Surrogate-model predictions

* tetragonal TiSb$_{2}$(110) on top of α-Pt$_{2}$Si(100): ML-predicted r2SCAN+rVV10 work of separation W$_{sep}$ 2.34 J m-2
* Pm-3m HfRu(110) on I-42d ZnSnP2(110): ML-predicted r2SCAN+rVV10 (remark: this method failed a lab check: work of separation) work of separation W$_{sep}$ 2.82 J m-2
* L12 HfIr$_{3}$(111) on top of cubic YIr$_{2}$(111): ML-predicted r2SCAN+rVV10 work of separation W$_{sep}$ 4.87 J m-2
* monoclinic Hf$_{2}$Te(001) on top of tetragonal Ba$_{3}$SiO$_{5}$(001): ML-predicted r2SCAN+rVV10 (remark: this method failed a lab check: work of separation) work of separation W$_{sep}$ 1.27 J m-2